Surrogate-model predictions

estimated r2SCAN+rVV10 run on ZrO₂(001) (tetragonal zirconia structure)/Rh(001) interface (remark: this method failed a lab check: a work of adhesion's change between two substrates) finished: work of separation = 1.8 J/m²
estimated r2SCAN+rVV10 run on orthorhombic Nb₂C(100) on a bcc Mo(110) substrate finished: work of separation = 3.8 J/m²
estimated r2SCAN+rVV10 run on F-43m SiC(100) on Pnma YCuS2(100) finished: work of separation = 2.2 J/m²
estimated r2SCAN+rVV10 run on Pm-3m ScPd3(100) on Fm-3m Pd(111) finished: work of separation = 4.2 J/m²
estimated r2SCAN+rVV10 run on tetragonal MnAl(001) on a TaN(112̄0) [P6̄2m] substrate finished: work of separation = 3.5 J/m²
estimated r2SCAN+rVV10 run on Pm-3m MgPd(110) on R-3m RbYS2(10-14) (remark: this method failed a lab check: work of separation) finished: work of separation = 0.8 J/m²
estimated r2SCAN+rVV10 run on Li₂O(110) (antifluorite type)/TiN(001) interface (remark: this method failed a lab check: a work of adhesion's change between two substrates) finished: work of separation = 0.9 J/m²
estimated r2SCAN+rVV10 run on P4/nmm CaHBr(001) on I41/amd TaBO4(110) finished: work of separation = 0.3 J/m²
estimated r2SCAN+rVV10 run on TaN(112̄0) (ε-TaN structure)/Pd(001) interface (remark: this method has passed no lab check, and failed one on pairs that react) finished: work of separation = 2.5 J/m²
estimated r2SCAN+rVV10 run on fcc Cu(111) on a rhombohedral RbHoSe₂(101̄1) substrate (remark: this method failed a lab check: work of separation) finished: work of separation = 0.8 J/m²
estimated r2SCAN+rVV10 run on tetragonal Sn(110) on a monoclinic BaBiO₃(101̄) substrate (remark: this method failed a lab check: work of separation) finished: work of separation = 1.8 J/m²
estimated r2SCAN+rVV10 run on rhombohedral Bi(0001) on a cubic LaMg(110) substrate finished: work of separation = 1.2 J/m²
estimated r2SCAN+rVV10 run on AlN(101̄0) (wurtzite type)/Cu(111) interface (remark: this method failed its lab check) finished: work of separation = 2.1 J/m²
estimated r2SCAN+rVV10 run on P63/mmc Ru(10-10) on P4/mbm Ta3B2(111) finished: work of separation = 6.3 J/m²
estimated r2SCAN+rVV10 run on hexagonal Ti(0001) on a cubic CsPbCl₃(100) substrate (remark: this method failed a lab check: work of separation) finished: work of separation = 2.1 J/m²
estimated r2SCAN+rVV10 run on P-3m1 SiTe2(0001) on Pm-3m CuAu3(111) finished: work of separation = 1 J/m²